Machine-learning estimates, not calculations

{"compound": "bulk 2H-WSe2", "system": "Li_W substitutional defect in the first coordination shell of the Zr_W substitutional defect", "method": "surrogate HSE06", "remark": "shallow levels aren't counted", "energy of the -1/-2 transition above the valence band top [eV]": 0.84}
{"compound": "wurtzite AlN", "system": "substitutional scandium on the aluminum sublattice beside antimony on the aluminum site", "method": "ML-predicted HSE06", "remark": "shallow levels aren't counted", "thermodynamic -1/-2 level above the valence band [eV]": 5.3}
{"compound": "monoclinic HfO2", "system": "Si at a site normally held by O immediately neighbouring Y substituting for Hf", "method": "surrogate HSE06", "remark": "shallow levels aren't counted", "transition level above valence band (+5/+3) [eV]": 2.25}
{"compound": "α-Al2O3", "system": "Fe on the Al site next to a H_i interstitial", "method": "ML-HSE06", "remark": "shallow levels aren't counted", "transition level above valence band (+1/0) [eV]": 3.22}
{"compound": "zinc-blende GaAs", "space_group": "F-43m", "system": "Ni on the Ga site next to interstitial O", "method": "surrogate HSE06", "remark": "shallow levels aren't counted", "0/-1 level relative to the VBM [eV]": 0.16}
{"compound": "HfZrO4", "space_group": "Pc", "system": "nearest-neighbour pair of substitutional Fe on the Zr site and a single K atom replacing Hf, an ordered alloy", "method": "surrogate HSE06", "remark": "shallow levels aren't counted", "ε(-4/-5) above the valence band maximum [eV]": 3.8}
{"compound": "monoclinic ZrO2", "system": "nearest-neighbor pair of an O interstitial and substitutional N on the O sublattice", "method": "surrogate HSE06", "remark": "shallow levels aren't counted", "+2/+1 ionization level above the VBM [eV]": 2.12}
{"compound": "α-quartz SiO2", "system": "complex of Ca in place of one Si atom and a H_i interstitial", "method": "surrogate HSE06", "remark": "shallow levels aren't counted", "location of ε(-1/-3) above the valence band edge [eV]": 7.53}
{"compound": "4H-SiC", "system": "P_Si-Re_C pair", "method": "ML-estimated HSE06", "remark": "shallow levels aren't counted", "ε(+4/+3) − E_V [eV]": 0.23}
{"compound": "wurtzite GaN", "system": "nearest-neighbor pair of substitutional tin on the gallium sublattice and phosphorus substituting for gallium", "method": "ML-predicted HSE06", "remark": "shallow levels aren't counted", "energy of the +3/+1 transition above the valence band top [eV]": 2.35}